Rough figures, taken from calculations and perturbed at random

monoclinic HfO2 (P21/c), Lu at a site normally held by Hf and a single Sn atom replacing Hf side by side / approximate HSE06 / binding energy (positive if they attract) (Fermi level at mid-gap): 0.18 eV
wurtzite AlN (P63mc), Y on Al's site next to Zn on Al's site / approximate HSE06 / binding energy of the 0 complex: 0.49 eV
beta-Ga2O3 (C2/m), first-neighbour pair formed by the Ga vacancy and Sn at a site normally held by Ga / approximate HSE06 (remark: Sn_Ga–v_Ga can rearrange into a lower defect; v_Ga can rearrange into a lower defect) / charge-conserving binding energy for Sn_Ga(+1) + v_Ga(-3) → Sn_Ga–v_Ga(-2): 1.55 eV
Hf0.5Zr0.5O2 in hafnia's polar orthorhombic form, with Hf and Zr in alternate (001) planes, Al_Hf substitution paired with a La_Hf substitution / approximate HSE06 (remark: the host may rearrange around Al_Hf–La_Hf(0)) / binding energy of the 0 complex: 1.79 eV
4H-SiC, Be at a Si site paired with F at a C site / approximate HSE06 / binding energy (positive if they attract) (Fermi level at the conduction band's bottom): 2.35 eV
wurtzite GaN (P63mc), Be on Ga's site next to Mn on Ga's site / approximate HSE06 / binding energy of the complex formed via Be_Ga(-1) + Mn_Ga(+2) → Be_Ga–Mn_Ga(+1): 1.29 eV
α-Al2O3, carbon in place of one aluminum atom paired with substitutional nitrogen on the oxygen sublattice / approximate HSE06 (remark: the host may rearrange around C_Al(-2)) / complex binding energy, C_Al(-2) + N_O(-1) → C_Al–N_O(-3): 0.91 eV
zinc-blende GaAs, nearest-neighbor pair of silicon replacing a gallium atom and a silicon atom occupying a gallium site / approximate HSE06 / defect-pair binding energy for Si_Ga(+1) + Si_Ga(+1) → Si_Ga–Si_Ga(+2): -0.1 eV